Rough figures, taken from calculations and perturbed at random.

If approximate hybrid DFT (HSE06) is used for an interstitial fluorine atom at the interface of In₀.₂₅Ga₀.₇₅N grown on (0001)-oriented GaN (areal density 2.85 × 10¹⁴ cm⁻²), the resulting segregation energy from bulk GaN is about -0.61 eV.
Evaluating the pairing energy (> 0 is attractive) for neutral defects for a complex of a F substitutional on S and a Nb substitutional on Mo in 2H-molybdenum disulfide (P6₃/mmc) with approximate hybrid DFT (HSE06) gives 1.8 eV.
Within the approximate r²SCAN+rVV10 with HSE06 band edges approximation, the barrier height for electrons going from NiWO₄ to ZnSb₂O₆ for trirutile zinc antimonate (100)/wolframite nickel tungstate (010) takes the value about -1.85 eV.
In the case of Ge on La's site next to a vacancy of La in hexagonal La2O3 (P-3m1) (remark: some electrons of Ge_La–v_La(-6) may be the host's own; Ge_La–v_La(-6) may not be converged; Ge_La–v_La can rearrange into a lower defect; the host may rearrange around Ge_La–v_La(-6)), the metastable (6-/5-) charge transition level below the CBM from approximate hybrid DFT (HSE06) is about 0.81 eV.
Modelling hexagonal ZrNi₃ (0001) on top of cubic indium antimonide (111)A (remark: this method failed a lab check: a barrier's change between two metals on one substrate) with approximate r²SCAN+rVV10 with HSE06 band edges, one finds that the electron barrier height is 0.17 eV.
Checked the approximate DFT (r2SCAN) E_seg,min for Al with La in solid solution (400 K) and got about -2.4 eV.
The metastable (-/0) charge transition level above the VBM for a complex of the Zr vacancy and interstitial H in monoclinic zirconia (remark: the host may rearrange around v_Zr–H_i(0)), according to approximate DFT (r2SCAN), is about 0.9 eV.
For the hole barrier height of cubic yttrium phosphide (100) on top of orthorhombic tantalum(V) nitride (001) (remark: this method failed a lab check: a barrier's change between two metals on one substrate), approximate r²SCAN+rVV10 with HSE06 band edges yields about 1.55 eV.
With approximate hybrid DFT (HSE06), the interface segregation energy E_seg with respect to bulk Si for thallium occupying Ge or Si lattice sites at the interface of Si₀.₇₅Ge₀.₂₅ on (110)-oriented silicon (areal density 1.19 × 10¹⁴ cm⁻²) (remark: the alloy is an ordered stand-in) is -0.16 eV.
The entry for vacancy-assisted diffusion of substitutional F on O sites in tetragonal strontium titanate (q = +3) (remark: The guest and the vacancy have formal charges of one sign, so they may repel, and be kept together only by the definition) records the approximate DFT (r2SCAN) energy of the highest-lying transition state in which the impurity atom moves as about 0.4 eV.
In approximate DFT (r2SCAN), the (+/2+) charge transition level above the VBM associated with S on N's site next to Si on B's site in BN (F-43m) is about 2.90 eV.
According to approximate DFT (r2SCAN), the single-vacancy formation energy for vacancy-assisted diffusion of substitutional Pd on Ta sites in bcc tantalum equals about 3.17 eV.
For Ni interstitial migration in magnesium oxide (MgO) (q = +2, unpaired electrons: 2), approximate DFT (r2SCAN) gives the three-dimensional migration energy as about 0.10 eV.
When a complex of a Ge substitutional on Y and a Si substitutional on Y in bixbyite yttrium oxide is treated with approximate PBE0, the pairing energy (> 0 is attractive) for Ge_Y (q = -1) + Si_Y (q = +1) -> (Ge_Y–Si_Y) (q = 0) is 1.03 eV.
The (5+/6+) charge transition level above the VBM that approximate hybrid DFT (HSE06) assigns to a complex of a N substitutional on O and a Ta substitutional on Zr in monoclinic zirconia (remark: N_O–Ta_Zr(+6) may not be converged) is 0.66 eV.
